Estimated by a model fitted to DFT

## 4H-SiC, K on C's site next to interstitial N
ML-estimated HSE06 results
binding energy when E_F lies at the valence band's top: 0.45 eV

## polar orthorhombic HfO2, Sn occupying one Hf site and a single Sr atom replacing Hf side by side
ML-predicted HSE06 results
E_B (neutral): 0.42 eV

## wurtzite AlN, Nb occupying one Al site in the first coordination shell of one Mn atom in place of a host Al atom
ML-HSE06 results
reaction energy gain for Mn_Al(-1) + Nb_Al(+1) → Mn_Al–Nb_Al(0): 0.99 eV

## alpha-Al2O3 (space group R-3c), O monovacancy with the Fe_Al substitutional defect as its nearest neighbour
ML-estimated HSE06 results
binding energy for all-neutral constituents: 1.69 eV

## molybdenite (MoS2) (space group P63/mmc), nearest-neighbour pair of Sr occupying one Mo site and one O atom in place of a host S atom
ML-estimated HSE06 results
pair binding energy for a Fermi level at the conduction band's bottom: 0.9 eV

## bulk hexagonal BN, nearest-neighbour pair of substitutional Se on the N site and the Cu_B substitutional defect
ML-HSE06 results
binding energy with the Fermi level at the conduction band's bottom: 2.27 eV

## cubic GaAs, complex of substitutional Si on the As sublattice and a Sr atom occupying a Ga site
surrogate HSE06 results
neutral complex dissociation energy: 0.67 eV

## silicon, Al on Si's site next to interstitial Mn
ML-predicted HSE06 results
charge-conserving binding energy for Al_Si(-1) + Mn_i(+2) → Al_Si–Mn_i(+1): 1.2 eV